Predictions of a model fitted to DFT (not calculations).

[ML-r²SCAN] TaCu12Ni11Au (No. 25): daylight through a 10 nm film = 22.0 %
[ML-r²SCAN] ScAu6Co (No. 12): daylight through a 10 nm film = 22.3 %
[ML-r²SCAN] CaVPdAs2 (No. 12): daylight through a 10 nm film = 31.2 %
[ML-r²SCAN] AuSi4 (No. 152): daylight through a 10 nm film = 17.5 %
[ML-r²SCAN] YCu2ZnAg (P42/mmc): daylight through a 10 nm film = 43.9 %
[ML-r²SCAN] Pd2PtCo (No. 129): daylight through a 10 nm film = 20.0 %
[ML-r²SCAN] Sr5Ca10La3In12Cu6 (No. 38): daylight through a 10 nm film = 32.5 %
[ML-r²SCAN] BaAcAu2Sn2 (No. 164): daylight through a 10 nm film = 41.4 %